Properties predicted by machine learning for known or invented materials (not calculations)

Task: estimate the ML-DFT (r2SCAN) result for Cu4 Mn1 Zr1 in #216.
Answer: largest local spin moment inside an integration sphere 4.12 Bohr magnetons

Q: What does ML-DFT (r2SCAN) give for Ti5Co4Os in P4/mmm?
A: The largest local spin moment inside an integration sphere is 1.45 Bohr magnetons.

Task: estimate the ML-DFT (r2SCAN) result for V2Co3Os in Cmmm.
Answer: largest local spin moment inside an integration sphere 1.42 Bohr magnetons

Task: estimate the ML-DFT (r2SCAN) result for Cu3 Ir3 Pt3 S14 Zr4 in #74.
Answer: largest local spin moment inside an integration sphere 0.35 Bohr magnetons

Q: What does ML-r2SCAN+rVV10 give for Mn2 Te6 V1 in #12?
A: The largest local spin moment inside an integration sphere is 3.50 Bohr magnetons.

Q: What does ML-r2SCAN+U give for Mn2 O5 Se1 in #15?
A: The largest local spin moment inside an integration sphere is 4.15 Bohr magnetons.

Task: estimate the ML-DFT (r2SCAN) result for Co2 La1 Mn1 in #160.
Answer: largest local spin moment inside an integration sphere 3.30 Bohr magnetons

Task: estimate the ML-DFT (r2SCAN) result for Y2MnLaS6 in P21/c.
Answer: largest local spin moment inside an integration sphere 3.71 Bohr magnetons

Task: estimate the ML-DFT (r2SCAN) result for Fe1 Si2 V2 in #127.
Answer: largest local spin moment inside an integration sphere 2.02 Bohr magnetons

Task: estimate the ML-DFT (r2SCAN) result for Fe3 Hg3 P6 Sr3 Y4 in #156.
Answer: largest local spin moment inside an integration sphere 2.71 Bohr magnetons

Q: What does ML-r2SCAN+U give for Rb3Cr(OH)6 in R-3c?
A: The largest local spin moment inside an integration sphere is 2.50 Bohr magnetons.

Q: What does ML-DFT (r2SCAN) give for Ca1 Rh8 V2 in #12?
A: The largest local spin moment inside an integration sphere is 0.60 Bohr magnetons.

Q: What does ML-DFT (r2SCAN) give for BaRuF6 in P-1?
A: The largest local spin moment inside an integration sphere is 1.15 Bohr magnetons.

Task: estimate the ML-DFT (r2SCAN) result for Fe3 Ge6 Ru9 Y4 in #111.
Answer: largest local spin moment inside an integration sphere 3.02 Bohr magnetons

Task: estimate the ML-DFT (r2SCAN) result for Au5 Cu1 Ge1 La5 in #194.
Answer: largest local spin moment inside an integration sphere 0.12 Bohr magnetons

Task: estimate the ML-DFT (r2SCAN) result for Cu4 Ti5 in #58.
Answer: largest local spin moment inside an integration sphere 0.63 Bohr magnetons